Surrogate-model predictions

We ran ML-predicted r2SCAN+rVV10 on TaSb2 (001) [C2/m] grown on HgCdO2 (11-1) [C2/m] (remark: this method failed a lab check: work of separation) and found that its work of interfacial separation is 2.8 J/m^2. When K2SiF6 (110) [Fm-3m] grown on Mg2GeO4 (110) [Fd-3m] is calculated with ML-predicted r2SCAN+rVV10, the work of interfacial separation is 1.3 J/m^2. We ran ML-predicted r2SCAN+rVV10 on Ta5B6 (010) [Cmmm] grown on Ti8C5 (01-15) [R-3m] and found that its work of interfacial separation is 4.5 J/m^2. We ran ML-predicted r2SCAN+rVV10 on PdCoO2 (01-12) [R-3m] grown on YPt3 (100) [Pm-3m] and found that its work of interfacial separation is 2.6 J/m^2. We ran ML-predicted r2SCAN+rVV10 on I4/mmm TiGa3(112) on P63/mmc Ti2InN(0001) and found that its work of interfacial separation is 3.9 J/m^2. We ran ML-predicted r2SCAN+rVV10 on Nb4AlC3 (0001) [P63/mmc] grown on CaSnO3 (100) [Pnma] (remark: this method failed a lab check: work of separation) and found that its work of interfacial separation is 3.4 J/m^2. We ran ML-predicted r2SCAN+rVV10 on P63/mmc Be(0001) on F-43m AlSb(111)A (remark: this method failed a lab check: work of separation) and found that its work of interfacial separation is 1.1 J/m^2. When ScAs (100) [Fm-3m] grown on Na (110) [Im-3m] is calculated with ML-predicted r2SCAN+rVV10, the work of interfacial separation is 0.8 J/m^2. When Fm-3m DyH2(110) on P-62m TaN(10-11) is calculated with ML-predicted r2SCAN+rVV10, the work of interfacial separation is 2.2 J/m^2. We ran ML-predicted r2SCAN+rVV10 on NbO (100) [Pm-3m] grown on LaBi (100) [Fm-3m] and found that its work of interfacial separation is 1.6 J/m^2. When PtCoO2 (01-12) [R-3m] grown on Zr3Al3C5 (0001) [P63/mmc] is calculated with ML-predicted r2SCAN+rVV10, the work of interfacial separation is 3.2 J/m^2. When Fe4N (100) [Pm-3m] grown on MoGe2 (001) [Pnma] is calculated with ML-predicted r2SCAN+rVV10, the work of interfacial separation is 3.9 J/m^2. When Fd-3m ScNi2(100) on P6/mmm TiB2(0001) is calculated with ML-predicted r2SCAN+rVV10, the work of interfacial separation is 4.9 J/m^2. We ran ML-predicted r2SCAN+rVV10 on Mo (110) [Im-3m] grown on KLaTe2 (10-14) [R-3m] (remark: this method failed a lab check: work of separation) and found that its work of interfacial separation is 1.4 J/m^2. We ran ML-predicted r2SCAN+rVV10 on RuAl (111) [Pm-3m] grown on TaN (100) [Fm-3m] and found that its work of interfacial separation is 4.1 J/m^2. When BeO (0001)A [P63mc] grown on CdTe (111)A [F-43m] is calculated with ML-predicted r2SCAN+rVV10, the work of interfacial separation is 0.5 J/m^2.